Values estimated by a neural network for possibly hypothetical materials (not calculations)

When SrSiF6 (space group Fm-3m) is calculated with ML-r2SCAN, the ΔE_f is -3.7 eV/atom.

When the ZrS2 monolayer/TiTe2 interface is calculated with ML-r²SCAN+rVV10, the ideal work of separation (unrelaxed) is 0.3 J m-2.